crystal, space group, case, theory, remark, charge-state transition level (0/+) referenced to the VBM [eV]
Ba₂MgGa₂P₄, #12, point defect Si(Ga), ML-r2SCAN with HSE06 band edges, further charges may be stable, 0.89
Cs2K3PuO6, C2/m, O vacancy, ML-hybrid DFT (HSE06), further charges may be stable, 2.53
Ag₁₀Si₄O₁₃, #2, point defect Hᵢ, ML-r2SCAN with HSE06 band edges, further charges may be stable, 1.60
BaGe2O5, Pnma, Y on Ba's site, ML-hybrid DFT (HSE06), further charges may be stable, 4.54